Machine-learning estimates, not calculations

estimated r2SCAN+rVV10 run on monoclinic Pd₇Se₂(100) on a trigonal HfS₂(0001) substrate (remark: this method failed a lab check: work of separation) finished: W_sep = 0.84 J/m²